Machine-learning estimates for known or invented materials:

a stack with a mixed oxide of tantalum (75%) and tin (25%) between amorphous SiO₂ and amorphous HfO₂ was studied in ML-DFT (r2SCAN) (remark: a learned potential made the glass; this method failed a lab check; the HfO2 is largely crystalline), where its threshold shift equals -0.22 V.